melt-quenched amorphous Si₀.₈₈Mg₀.₁₂O₀.₉₄N₀.₆₃
functional: ML-r²SCAN with HSE06's shift
remark: a learned potential made the glass; this method failed a lab check
predicted optical gap E_opt from Tauc extrapolation: 5.32 eV

tetragonal SrZnO₂ [P4/mmm], vacancy-mediated strontium self-diffusion, ion charge: 2, path: the easiest
functional: ML-r²SCAN on a learned potential's paths
Em: 1.59 eV